Estimated by a model fitted to DFT

Calculations on the NbC(100)/Mn2Au(103) interface with ML-r²SCAN+rVV10 yield a separation work of 2.46 J/m^2.
With ML-r²SCAN+rVV10, we obtain for the MgV2O6(001)/SrZn2P2(10-11) interface a separation work of 0.62 J/m^2.